Estimates for ideal, clean interfaces

surrogate r²SCAN+rVV10 gives a Ti$_2$C(110) [Fd-3m]/BeSe(110) [F-43m] stack (remark: this method failed a lab check: work of separation) an ideal work of separation (W$_{sep}$) of 2 J/m^2. surrogate r²SCAN+rVV10 predicts that a Nb$_3$Ge(100) [Pm-3n]/LaOF(001) [P4/nmm] stack (remark: this method failed a lab check: work of separation) has an ideal work of separation (W$_{sep}$) of 1.4 J/m^2. surrogate r²SCAN+rVV10 predicts that Pnma GeS(100) on Pbam Ca2SnO4(101) has an ideal work of separation (W$_{sep}$) of 0.6 J/m^2. surrogate r²SCAN+rVV10 gives Cmcm YSi(010) on I4/mcm Cr5B3(112) an ideal work of separation (W$_{sep}$) of 3.1 J/m^2. surrogate r²SCAN+rVV10 predicts that P63/mmc Hf(10-11) on Cmc21 BaZnF4(010) (remark: this method failed a lab check: work of separation) has an ideal work of separation (W$_{sep}$) of 1.2 J/m^2. surrogate r²SCAN+rVV10 predicts that a WC(11-20) [P-6m2]/LuMg(100) [Pm-3m] stack has an ideal work of separation (W$_{sep}$) of 3.7 J/m^2. surrogate r²SCAN+rVV10 predicts that TiAl(101) on Si3N4(0001) (β-silicon nitride structure) (remark: this method failed its lab check) has a separation work of 2.9 J/m^2. surrogate r²SCAN+rVV10 gives HfSiO$_4$(100) with a Pb(111) overlayer (remark: this method failed a lab check: a work of adhesion's change between two substrates) a separation work of 0.4 J/m^2. surrogate r²SCAN+rVV10 predicts that I4/mmm SrGa4(112) on Pm-3m Pd3Sn(100) has an ideal work of separation (W$_{sep}$) of 3.1 J/m^2. surrogate r²SCAN+rVV10 gives a NbPd$_3$(001) [I4/mmm]/ScPt$_3$(100) [Pm-3m] stack an ideal work of separation (W$_{sep}$) of 6 J/m^2. surrogate r²SCAN+rVV10 predicts that a BiOCl(001) [P4/nmm]/LaP(100) [Fm-3m] stack has an ideal work of separation (W$_{sep}$) of 0.4 J/m^2. surrogate r²SCAN+rVV10 gives a PrMg$_2$(110) [Fd-3m]/Na(110) [Im-3m] stack an ideal work of separation (W$_{sep}$) of 0.9 J/m^2. surrogate r²SCAN+rVV10 gives P63/mmc Tc(10-11) on P6/mmm AlB2(0001) an ideal work of separation (W$_{sep}$) of 4.9 J/m^2. surrogate r²SCAN+rVV10 gives a ZnAl$_2$S$_4$(100) [Fd-3m]/Rb$_2$SnCl$_6$(100) [Fm-3m] stack an ideal work of separation (W$_{sep}$) of 0.2 J/m^2. surrogate r²SCAN+rVV10 predicts that Fm-3m Co2MnSi(110) on F-43m YPtSb(110) (remark: this method failed a lab check: work of separation) has an ideal work of separation (W$_{sep}$) of 2.6 J/m^2. surrogate r²SCAN+rVV10 gives a CaS(100) [Fm-3m]/PtP$_2$(100) [Pa-3] stack an ideal work of separation (W$_{sep}$) of 0.7 J/m^2.